Estimated by a model fitted to DFT

compound & theory & remark & work of separation [J/m²] \\
\hline
Im-3m Li(100) on F-43m ScPtSb(100) & ML-r2SCAN+rVV10 & this method failed a lab check: work of separation & 1.6 \\
Fm-3m HfC(100) on Pm-3m FeNi3(100) & ML-r2SCAN+rVV10 & - & 3.1 \\
ZrC(100) on top of K$_{2}$PdCl$_{4}$(111) & ML-r2SCAN+rVV10 & this method failed a lab check: work of separation & 0.6 \\
P-31c Ti6O(0001) on I-4 Ni3P(101) & ML-r2SCAN+rVV10 & - & 4.8 \\